ML-DFT-HSE06 predicts that tetragonal NaLiY2Co4F16 (I-4) has an ε_inf of 2.29.